Rough figures, taken from calculations and perturbed at random

A defect pair of a Nb atom occupying a W lattice site and a N atom occupying a Se lattice site in 2H-WSe2 [P6_3/mmc] was studied in approximate HSE, where its binding energy (positive if they attract) (N_Se(0) + Nb_W(-1) → N_Se–Nb_W(-1)) equals -0.22 eV. Within approximate HSE, a defect pair of a vacancy on the Al sublattice and a Sr atom occupying a La lattice site in rhombohedral LaAlO3 [R-3c] (remark: the host may rearrange around Sr_La–v_Al(0)) is found to have a transition level above valence band (0/-4) of 1.07 eV. Within approximate HSE, Al on Ga's site next to a vacancy of In in InGaZnO4 [P2/m] (an ordered alloy) (remark: the host may rearrange around Al_Ga–v_In(0); Al_Ga–v_In can rearrange into a lower defect; the host may rearrange around v_In(0)) is found to have a binding energy (positive if they attract) (Al_Ga(0) + v_In(0) → Al_Ga–v_In(0)) of 0.24 eV. A defect pair of a native O interstitial and a Ti atom occupying a Zr lattice site in m-ZrO2 was studied in approximate HSE, where its binding energy (positive if they attract) (Ti_Zr(0) + O_i(+1) → Ti_Zr–O_i(+1)) equals 0.55 eV. Within approximate HSE, a N atom occupying an O lattice site in HfZrO4 [Pc] (modeled as an ordered alloy) is found to have a transition level above valence band (+2/+1) of 1.81 eV. Within approximate r²SCAN, diffusion of interstitial Zn in rutile GeO2 (charge state +2) is found to have a migration barrier (along [0 0 1]) of 0.36 eV. Within approximate HSE, a defect pair of Zn at a substitutional site and C at a substitutional site in diamond cubic Si is found to have a binding energy (positive if they attract) (Fermi level at the conduction band's bottom) of 0.84 eV. Within approximate HSE, a defect pair of a S atom occupying an O lattice site and a Li atom occupying a Ga lattice site in monoclinic Ga2O3 (remark: Li_Ga–S_O(+4) has rearranged away from the named sites) is found to have a transition level above valence band (+4/+2) of 1.87 eV. A defect pair of a Ti atom occupying a Hf lattice site and a N atom occupying an O lattice site in baddeleyite-type HfO2 was studied in approximate HSE, where its transition level above valence band (-2/-3) equals 5.44 eV. Within approximate HSE, a defect pair of interstitial O and an O atom occupying a C lattice site in 4H-SiC is found to have a binding energy (positive if they attract) (Fermi level at the conduction band's bottom) of 3.3 eV. Within approximate HSE, a defect pair of a Sb atom occupying a Sn lattice site and an In atom occupying a Sn lattice site in cassiterite (SnO2) is found to have a binding energy (positive if they attract) (In_Sn(0) + Sb_Sn(+1) → In_Sn–Sb_Sn(+1)) of 0.1 eV. Li on Al's site next to Sc on Al's site in wurtzite AlN [P63mc] was studied in approximate HSE, where its binding energy (positive if they attract) (Li_Al(0) + Sc_Al(0) → Li_Al–Sc_Al(0)) equals 0.1 eV. Diffusion of the N(O)-V(O) complex in bixbyite In2O3 (charge state +1) was studied in approximate r²SCAN, where its migration barrier (in all three dimensions) equals 1.18 eV. A defect pair of a Cu atom occupying a Ga lattice site and a C atom occupying an As lattice site in zinc-blende GaAs was studied in approximate HSE (remark: C_As–Cu_Ga(0) may not be converged), where its binding energy (positive if they attract) (between neutral defects) equals 0.09 eV. Within approximate r²SCAN, diffusion of interstitial Na in anatase TiO2 (charge state +1) is found to have a migration barrier (in all three dimensions) of 0.5 eV. Ru migration by the interstitial mechanism in GaP [F-43m] (zinc-blende, charge +2) was studied in approximate r²SCAN (remark: At the highest saddle the closed shell isn't the lowest electronic state; If the spin changes on the way, to 2 unpaired electrons, the barrier in r2SCAN in the smaller cell could be as low as 1.57 eV), where its migration barrier (in all three dimensions) equals 1.76 eV. Within approximate HSE, a defect pair of a vacancy on the Sn sublattice and a F atom occupying an O lattice site in α-SnO [P4/nmm] is found to have a binding energy (positive if they attract) (Fermi level at mid-gap) of 0.78 eV. A defect pair of a vacancy on the Al sublattice and a Si atom occupying an Al lattice site in theta-Al2O3 was studied in approximate HSE (remark: the host may rearrange around Si_Al–v_Al(0); the host may rearrange around Si_Al–v_Al(-1)), where its transition level above valence band (0/-1) equals 1.68 eV. Within approximate HSE, a defect pair of a vacancy on the Si sublattice and an As atom occupying a Si lattice site in zinc-blende SiGe [F-43m] (modeled as an ordered alloy) (remark: As_Si–v_Si(+1) can rearrange into a lower defect; at or just beyond a band edge in HSE06) is found to have a transition level above valence band (+2/+1) of -0.07 eV. Within approximate HSE, a defect pair of a native N interstitial and an Al atom occupying a Ga lattice site in hexagonal GaN is found to have a transition level above valence band (0/-1) of 2.19 eV. A defect pair of a vacancy on the B sublattice and a C atom occupying a N lattice site in h-BN [P6_3/mmc] was studied in approximate HSE (remark: C_N–v_B(+1) can rearrange into a lower defect; C_N–v_B can rearrange into a lower defect; v_B can rearrange into a lower defect), where its binding energy (positive if they attract) (C_N(+1) + v_B(0) → C_N–v_B(+1)) equals 5.08 eV. Within approximate r²SCAN, diffusion of interstitial Pd in α-quartz SiO2 (charge state +1, unpaired electrons: 1) is found to have a migration barrier (along [0 0 1]) of 0.7 eV. Within approximate HSE, Nb on W's site next to a vacancy of W in 2H-WS2 [P63/mmc] (remark: Nb_W–v_W(-3) may not be converged) is found to have a transition level above valence band (-2/-3) of 1.41 eV. A N-on-O antisite defect in sinoite (Si2N2O) was studied in approximate HSE, where its transition level above valence band (+1/0) equals 0.58 eV.